Machine-learning estimates, not calculations

At the surrogate r2SCAN+rVV10 level, tetragonal PdS(001) covered by tetragonal Hf2Si(001) (remark: this method failed a lab check: work of separation) shows a separation work of 4.25 J/m2.
At the surrogate r2SCAN+rVV10 level, fcc Co(100) covered by pyrite-type CuS2(100) shows a separation work of 2.53 J/m2.
At the surrogate r2SCAN+rVV10 level, the Au(001)/ReO3(110) interface (remark: this method has passed no lab check, and failed one on pairs that react) shows an ideal work of separation (W_sep) of 0.5 J/m2.
At the surrogate r2SCAN+rVV10 level, TiSi2(001) [Fddd] covered by hexagonal Mo2GaC(0001) shows a separation work of 4.79 J/m2.